Estimated by a model fitted to DFT

* P6$_3$/mmc InGaO$_3$(11$\bar{2}$0)/F$\bar{4}$3m beryllium telluride (110) junction: estimated r2SCAN+rVV10 separation work 1 J m-2
* P63/mmc Nb2GaC(0001) on Pm-3m ScAl3(111): estimated r2SCAN+rVV10 separation work 3.7 J m-2
* Pm$\bar{3}$m NbIr$_3$(110)/P4$_1$2$_1$2 silica(100) junction: estimated r2SCAN+rVV10 (remark: this method failed a lab check: work of separation) separation work 2.7 J m-2
* P$\bar{3}$m1 silicon ditelluride (0001)/P4$_3$2$_1$2 zinc diphosphide (001) junction: estimated r2SCAN+rVV10 (remark: this method failed a lab check: work of separation) separation work 0.4 J m-2
* I4$_1$/amd tin(101)/Im$\bar{3}$m potassium(110) junction: estimated r2SCAN+rVV10 separation work 1 J m-2
* R$\bar{3}$m yttrium oxyfluoride (0001)/P6$_3$/mmc molybdenum diselenide (0001) junction: estimated r2SCAN+rVV10 separation work 0.3 J m-2
* R$\bar{3}$m HgIn(01$\bar{1}$2)/Fm$\bar{3}$m platinum(111) junction: estimated r2SCAN+rVV10 separation work 2.9 J m-2
* Fm-3m Ni(100) on P4/nmm ZrS(001): estimated r2SCAN+rVV10 separation work 2.5 J m-2
* Fd$\bar{3}$m YIr$_2$(110)/Pm$\bar{3}$m NbRh$_3$(100) junction: estimated r2SCAN+rVV10 separation work 4.5 J m-2
* Fm-3m MgO(100) on P42/mnm GeO2(100): estimated r2SCAN+rVV10 separation work 0.8 J m-2
* silver(111) on top of aluminum fluoride (11$\bar{2}$0): estimated r2SCAN+rVV10 (remark: this method failed a lab check: a work of adhesion's change between two substrates) ideal work of separation (W$_{sep}$) 0.3 J m-2
* I4/m Ti4O5(100) on Fm-3m PbSe(100): estimated r2SCAN+rVV10 (remark: this method failed a lab check: work of separation) separation work 1.4 J m-2
* I4$_1$/a strontium tungstate (112)/F$\bar{4}$3m boron nitride (110) junction: estimated r2SCAN+rVV10 separation work 1.1 J m-2
* Fm$\bar{3}$m platinum(111)/P$\bar{3}$m1 Ho$_2$O$_2$Se(0001) junction: estimated r2SCAN+rVV10 (remark: this method failed a lab check: work of separation) separation work 1.4 J m-2
* Pnma PtSi(101) on Pnnm Zr2Se(100): estimated r2SCAN+rVV10 separation work 2.3 J m-2
* Pm$\bar{3}$m cobalt aluminide (110)/I4mm PZT 50/50 (100) [perovskite (110)] junction: estimated r2SCAN+rVV10 (remark: this method failed a lab check: work of separation) separation work 1.8 J m-2
* P6/mmm TiB2(10-12) on C2/m NbAs2(20-1): estimated r2SCAN+rVV10 separation work 3.1 J m-2
* C2/m Hf$_2$Te(100)/Cmcm FeAl$_6$(111) junction: estimated r2SCAN+rVV10 separation work 1.9 J m-2
* Pca2$_1$ hafnium oxide (110)/I23 bismuth silicon oxide (110) junction: estimated r2SCAN+rVV10 separation work 1.8 J m-2
* Cmcm BaPd(111)/Pm$\bar{3}$m LaPd$_3$(100) junction: estimated r2SCAN+rVV10 separation work 2.3 J m-2
* In(101) on Li2CO3(001) (zabuyelite structure): estimated r2SCAN+rVV10 (remark: this method failed a lab check: a work of adhesion's change between two substrates) ideal work of separation (W$_{sep}$) 0.4 J m-2
* P4/mmm TaRu(101)/Fm$\bar{3}$m zirconia(110) junction: estimated r2SCAN+rVV10 (remark: this method failed a lab check: work of separation) separation work 2.6 J m-2
* gold(001) on top of Zr-terminated zirconium tin carbide (0001): estimated r2SCAN+rVV10 (remark: this method has passed no lab check, and failed one on pairs that react) ideal work of separation (W$_{sep}$) 4.2 J m-2
* P4/mbm Mo3B2(110) on R-3c LaCuO3(11-20): estimated r2SCAN+rVV10 separation work 5.2 J m-2